Neural-network predictions for known or invented materials

formula; space group; system; method; off-diagonal contribution to lattice thermal conductivity in percent
GdWO4Cl; C2/m; temperature: 300 K; ML-DFT-r2SCAN; 17.1
SrAgInSe3; P21/m; temperature: 300 K; ML-r2SCAN+rVV10; 21.9
SrFeBiO5; P-6; at 300 K; ML-r2SCAN+U; 8.6
AcCe7S8Cl7F; Pbca; temperature: 300 K; ML-r2SCAN+rVV10; 24.3
CuHgScTe3; Cm; at 300 K; ML-r2SCAN+rVV10; 9.3
SrSnAs2; I-42d; temperature: 300 K; ML-r2SCAN+rVV10; 20.8
ordered ZnTe0.75Se0.25; R3m; temperature: 300 K; ML-r2SCAN+rVV10; 1.2
ZnScGaTeSe3; P1; temperature: 300 K; ML-r2SCAN+rVV10; 1.8